Estimates for ideal, clean interfaces

Cu2WS4(001) (I-42m)/Mg2Si(111) (Fm-3m) interface / ML-r2SCAN+rVV10 / work of separation 0.56 J/m²
TaIr3(111) (Pm-3m)/Na(110) (Im-3m) interface / ML-r2SCAN+rVV10 / work of separation 1.71 J/m²
NbAs(101) (I41md)/HfSe2(0001) (P-3m1) interface / ML-r2SCAN+rVV10 (remark: this method failed a lab check: work of separation) / work of separation 0.51 J/m²
P6/mmm YB2(10-11) on P-3m1 SnSe2(0001) / ML-r2SCAN+rVV10 (remark: this method failed a lab check: work of separation) / work of separation 2.16 J/m²
P-3m1 TiSe2(0001) on P6/mmm LaCu2(10-10) / ML-r2SCAN+rVV10 / work of separation 1.79 J/m²
Fd-3m LaPt2(111) on Pm-3m TlBr(110) / ML-r2SCAN+rVV10 (remark: this method failed a lab check: work of separation) / work of separation 1.21 J/m²
TiRe(100) (Pm-3m)/HfSi2(010) (Cmcm) interface / ML-r2SCAN+rVV10 / work of separation 5.8 J/m²
Ni3Se2(10-11) (R32)/CoGa3(001) (P42/mnm) interface / ML-r2SCAN+rVV10 / work of separation 2.13 J/m²
Rh(111)/SiO2(100) (rutile structure) interface / ML-r2SCAN+rVV10 (remark: this method failed a lab check: a work of adhesion's change between two substrates) / work of separation 0.43 J/m²
ZrMo2(110) (Fd-3m)/CuAlS2(110) (I-42d) interface / ML-r2SCAN+rVV10 (remark: this method failed a lab check: work of separation) / work of separation 2.65 J/m²
Pnma HfSi(001) on I41md TaP(103) / ML-r2SCAN+rVV10 / work of separation 2.46 J/m²
I4/mmm WSi2(001) on Cmc21 MoP2(010) / ML-r2SCAN+rVV10 / work of separation 2.41 J/m²
Fm-3m PrH2(111) on P-3m1 MgAl2C2(0001) / ML-r2SCAN+rVV10 (remark: this method failed a lab check: work of separation) / work of separation 1.12 J/m²
Xe(110) (Fm-3m)/CuI(110) (F-43m) interface / ML-r2SCAN+rVV10 / work of separation 0.21 J/m²
AlInN2(010) (Pmc21) [wurtzite (10-10)]/RuSi(100) (P213) interface / ML-r2SCAN+rVV10 / work of separation 2.3 J/m²
V2B3(010) (Cmcm)/Mo2N(001) (I41/amd) interface / ML-r2SCAN+rVV10 / work of separation 6.42 J/m²
Pbam Ca2SnO4(101) on F-43m YPtSb(110) / ML-r2SCAN+rVV10 / work of separation 1.5 J/m²
RbTmS2(0001) (R-3m)/Zn3Mo2O9(001) (P21/m) interface / ML-r2SCAN+rVV10 / work of separation 0.5 J/m²
TiSi2(010) (Cmcm)/NiGe(011) (Pnma) interface / ML-r2SCAN+rVV10 / work of separation 2.85 J/m²
LaBi(100) (Fm-3m)/BAs(100) (F-43m) interface / ML-r2SCAN+rVV10 (remark: this method failed a lab check: work of separation) / work of separation 1.37 J/m²
Pm-3m LaMg(110) on P21/m Nb2Se3(10-1) / ML-r2SCAN+rVV10 / work of separation 1.71 J/m²
P-6m2 NbN(10-11) on Pnnm CrB4(100) / ML-r2SCAN+rVV10 / work of separation 4.63 J/m²
CuTe(001) (Pmmn)/NaCl(100) (Fm-3m) interface / ML-r2SCAN+rVV10 (remark: this method failed a lab check: work of separation) / work of separation 0.18 J/m²
LaNi2(111) (Fd-3m)/PdCoO2(01-12) (R-3m) interface / ML-r2SCAN+rVV10 / work of separation 2.71 J/m²
Co(0001) (P63/mmc)/CuBSe2(110) (I-42d) interface / ML-r2SCAN+rVV10 (remark: this method failed a lab check: work of separation) / work of separation 1.75 J/m²
YSb(100) (Fm-3m)/BaAg2(011) (Imma) interface / ML-r2SCAN+rVV10 / work of separation 0.88 J/m²
RuAl(110)/Sc2O3(110) (bixbyite type) interface / ML-r2SCAN+rVV10 (remark: this method failed a lab check: a work of adhesion's change between two substrates) / work of separation 1.36 J/m²
P63/mmc TlInS2(0001) on Fd-3m Ge(110) / ML-r2SCAN+rVV10 / work of separation 0.57 J/m²
AcH2(110) (Fm-3m)/NbGe2(10-10) (P6222) interface / ML-r2SCAN+rVV10 / work of separation 1.58 J/m²
Al(100) (Fm-3m)/W(110) (Im-3m) interface / ML-r2SCAN+rVV10 / work of separation 4.41 J/m²
P21/c Pd7Se2(001) on I4mm BaSrTi2O6(100) [perovskite (110)] / ML-r2SCAN+rVV10 (remark: this method failed a lab check: work of separation) / work of separation 0.91 J/m²
WSi2(001) (I4/mmm)/Rh(110) (Fm-3m) interface / ML-r2SCAN+rVV10 / work of separation 5.3 J/m²